Approximate values from a learned model for possibly hypothetical materials:

Formula; Space group; Case; Theory; Remark; Result
(221) FeTa3 surface; Pm-3n; -; ML-r2SCAN; -; vacuum work function 3.91 eV
BaNb electrode on a-Al2O3, with 4.5 interfacial O atoms per nm²; -; -; ML-r2SCAN; "a learned potential made the glass; this method failed a lab check"; Φm,eff 3.02 eV
Ag2CdZn3Ga2O8; P1; -; ML-r2SCAN; -; mh 3.6 mₑ
Cu2Te3V2; P63/mmc; neutral missing Te atom (Va_{Te}), Te-rich; ML-r2SCAN; -; defect formation energy 2.56 eV
AgLa2Ni4P3; P-4m2; -; ML-r2SCAN; -; predicted VBM–CBM gap 0.00 eV
AgNdO2; R-3m; -; ML-r2SCAN; -; bulk elastic modulus 105 GPa
InGaAs (87.5% In)/In0.125Al0.875As0.0625Sb0.9375 heterojunction, strained to InP (001); -; -; ML-HSE06+SOC; this method failed a lab check; valence band step from In0.125Al0.875As0.0625Sb0.9375 to In0.875Ga0.125As -0.41 eV
(100) Bi2Ca9Te6 surface; P21/c; -; ML-r2SCAN+rVV10; -; IP 4.11 eV